Surrogate-model predictions for known or invented materials

| compound | symmetry | system | method | site-exchange energy for two neighboring atoms [eV] |
|---|---|---|---|---|
| Fe2Sm3Ge7 | Cmmm | Fe_Ge + Ge_Fe antisite pair, charge: 0 | ML-r2SCAN meta-GGA | 1.26 |